Estimates for ideal, clean interfaces

When the TiN(001)/LiAlO2(100) interface is calculated with ML-predicted r²SCAN+rVV10 (remark: this method failed a lab check: a work of adhesion's change between two substrates), the ideal work of separation is 0.78 J/m2.
When Cmcm YGe(001) on P4/nmm LaCuOS(001) is calculated with ML-predicted r²SCAN+rVV10 (remark: this method failed a lab check: work of separation), the ideal work of separation is 2.22 J/m2.
We ran ML-predicted r²SCAN+rVV10 on a ThIr5(0001) [P6/mmm]/Ag(100) [Fm-3m] stack and found that its ideal work of separation is 3.09 J/m2.
When a Ti2C(111) [Fd-3m]/Ba2BiSbO6(10-11) [R-3] stack is calculated with ML-predicted r²SCAN+rVV10 (remark: this method failed a lab check: work of separation), the ideal work of separation is 4.19 J/m2.
When Pm-3m SrTl(110) on Pm-3m Ca3BiN(110) is calculated with ML-predicted r²SCAN+rVV10 (remark: this method failed a lab check: work of separation), the ideal work of separation is 0.88 J/m2.
We ran ML-predicted r²SCAN+rVV10 on Pm-3m CsAu(100) on F-43m InP(110) and found that its ideal work of separation is 0.91 J/m2.
When P63/mmc Tl(10-10) on Pm-3m YPd3(100) is calculated with ML-predicted r²SCAN+rVV10, the ideal work of separation is 2.38 J/m2.
We ran ML-predicted r²SCAN+rVV10 on a V(110) [Im-3m]/Co(100) [Fm-3m] stack and found that its ideal work of separation is 5.98 J/m2.
When Fm-3m Au(111) on P4/mbm Nb3B2(110) is calculated with ML-predicted r²SCAN+rVV10, the ideal work of separation is 4 J/m2.
When a Na(100) [Im-3m]/YGe3(001) [Cmcm] stack is calculated with ML-predicted r²SCAN+rVV10, the ideal work of separation is 1.1 J/m2.
We ran ML-predicted r²SCAN+rVV10 on P63/mmc Nb2GaC(0001) on P63/mmc Zr(0001) and found that its ideal work of separation is 4.39 J/m2.
We ran ML-predicted r²SCAN+rVV10 on a TaS2(0001) [P63/mmc]/TaAs2(10-1) [C2/m] stack and found that its ideal work of separation is 0.46 J/m2.